ML estimates

ML-r2SCAN with HSE06 band edges run on MgAl2SiN4 in I-42m, Sc on Mg's site, in the growth that favours it most (remark: further charges may be stable) finished: defect formation energy with E_F halfway between the VBM and CBM = 0.02 eV
ML-r2SCAN+U run on RaH₂SiP₄O₁₄ in P1̄ finished: B_0 = 53 GPa
ML-r2SCAN run on Ag₄Cd₂Al₃ in P6₃/mmc, Ag–Cd antisite pair, charge: 0 finished: energy cost of swapping two nearby atoms = 0.05 eV
ML-r2SCAN run on LaCu₂ in I4₁/amd, Cu–La antisite pair, charge: 0 finished: energy cost of swapping two nearby atoms = 3.05 eV
ML-HSE06 run on Cs₃Sr₂CdF₉ in P3̄m1 finished: estimated E_g = 7.40 eV
ML-r2SCAN run on SrMg₆Ga₆ in Immm finished: ΔH_f = -0.19 eV per atom
ML-HSE06 run on KNiBO₃ in P2₁3 finished: clamped-ion dielectric permittivity ε(∞) = 2.67
ML-HSE06 + SOC run on interface of AlAs₁₋ₓSbₓ (x = 0.5625) with Al₀.₂₅Ga₀.₇₅As₀.₁₂₅Sb₀.₈₇₅, pseudomorphic on In₀.₇₅Al₀.₂₅As(110) (remark: this method failed a lab check) finished: valence band lineup (AlAs₀.₄₃₇₅Sb₀.₅₆₂₅ measured from Al₀.₂₅Ga₀.₇₅As₀.₁₂₅Sb₀.₈₇₅) = -0.61 eV
ML-r2SCAN run on FeNi₆Al in I4mm finished: plasma frequency = 4.87 eV
ML-HSE06 run on Mg2TiO4 in C2/m, interstitial O (remark: further charges may be stable) finished: (+/0) donor level above the valence band = 1.21 eV
an ML model of a learned potential run on non-crystalline Ge–Si–Sb–Te–Se (20 at.% Ge, 13 at.% Si, 25 at.% Sb, 30 at.% Te and 12 at.% Se) finished: ρ_mass = 5.03 g/cm3
ML-r2SCAN with HSE06's shift run on non-crystalline Si-Ge-O-N (cation ratio Si:Ge = 69:31, N/(N+O) = 0.16) (remark: a learned potential made the glass; this method failed a lab check) finished: estimated optical gap E_opt from Tauc extrapolation = 4.88 eV
ML-r2SCAN+rVV10 run on non-crystalline Zr₀.₄₁Ti₀.₂₄Ta₀.₂₁Al₀.₁₄Ox (remark: a learned potential made the glass) finished: Young's modulus = 124 GPa
ML-r2SCAN run on ScThSi₂(112̄) surface in C2/c finished: workfunction = 3.55 eV
ML-r2SCAN+rVV10 with HSE06 band edges run on fcc Rh(111) on cubic K₂PdCl₆(111) (remark: this method failed a lab check) finished: electron Schottky barrier = 0.26 eV
ML-r2SCAN run on MgSc₂Se₄(100) surface in Fd3̄m finished: valence band maximum below the vacuum level = 5.96 eV
ML-r2SCAN+U run on MgMnB2O5 in P-1, neutral O vacancy, O-rich finished: energy of formation = 6.09 eV
an ML model of a dielectric-dependent hybrid + SOC run on interface of BaₓPb₁₋ₓTiO₃ (x = 0.5) with CaZrO₃, pseudomorphic on SrTiO₃(001) (remark: this method failed a lab check) finished: conduction band lineup (CaZrO₃ measured from Ba₀.₅Pb₀.₅TiO₃) = 2.32 eV
ML-r2SCAN+rVV10 run on cubic BaF₂(111) on top of perovskite YScO₃(100) (remark: this method failed a lab check) finished: work of separation W_sep = 1.10 J/m^2
ML-r2SCAN run on ordered Sr₂EuIn₀.₅Ga₀.₅S₅ in Cmc2₁ finished: estimated E_g = 0.03 eV
ML-r2SCAN+rVV10 run on C₁₁H₁₃P₅O₆ in P1̄ finished: electron band mass = 6.2 m0
ML-r2SCAN run on non-crystalline BiLaOx (Bi:La = 58:42) (remark: a learned potential made the glass) finished: DC dielectric constant = 22.6
ML-r2SCAN+rVV10 run on Sn4PSe3 in P2/c finished: modulus of rigidity (G) = 25.2 GPa
ML-r2SCAN+rVV10 run on Os(0001) on a CaWO₄(001) substrate (remark: this method failed a lab check) finished: work of separation W_sep = 0.88 J/m^2